Surrogate-model predictions

1. film of Ba3Nb2O8 (01-12) on CuSbS2 (001): ML-predicted r2SCAN+rVV10 work of separation 0.7 J/m²
2. film of WSi2 (110) on VRh3 (100): ML-predicted r2SCAN+rVV10 work of separation 5.2 J/m²